Read every value below as a machine-learned estimate of what the stated method would give, not as a calculation or measurement. Some random noise has been added.

Within the ML-estimated HSE06 approximation, the association energy (energy released on pairing, with all species neutral) for the first-neighbour pair formed by B at a site normally held by Mo and Ru at a site normally held by Mo in bulk 2H-MoS2 takes the value 1.20 eV.
With ML-estimated r2SCAN+rVV10, the separation energy per unit area (after relaxation, impurity kept on the side that minimizes the energy) for W(110) in contact with LaAlO3(10-14) (rhombohedral perovskite structure) across an interface containing 6.2 S atoms per square nanometre (remark: this method failed a lab check: a work of adhesion's change between two substrates) is 0.5 J/m2.
Within the ML-estimated r2SCAN approximation, the relaxed work of adhesion for an interface holding O at a coverage of 2.29 ML between Sb(0001) and CoSi2(110) (fluorite structure) (remark: not checked against measurements) takes the value 0.09 J/m2.
ML-estimated r2SCAN predicts the segregation energy (energy change on moving the dopant from inside the semiconductor to its most stable interface site) for a single Mn interstitial at the plane of contact between Cr3Ge and SiGe(001) (remark: an idealized interface) to be -3.2 eV.
The ML-estimated r2SCAN prediction for the minimum segregation energy (interface minus semiconductor interior, at the most favourable site) of the Ta_i defect at the interface of SiGe(001) with an overlayer of FeB4 (remark: an idealized interface) is -3.4 eV.
The ML-estimated r2SCAN functional places the interface segregation energy (lowest-energy interface site minus semiconductor bulk site) for TiNi on SiGe(110) with Sn substituting for Si at the interface (remark: an idealized interface) at -0.30 eV.
With exchange and correlation described by ML-estimated r2SCAN, the segregation energy for the Y3Si5/Ge(001) heterointerface hosting Bi substituting for Ge (remark: an idealized interface) is -2.0 eV.
For the best-site segregation energy (interface minus semiconductor interior) of an interface between Os (hcp) and Ge(001) containing a single Al atom replacing Ge (remark: an idealized interface), ML-estimated r2SCAN yields about -0.89 eV.
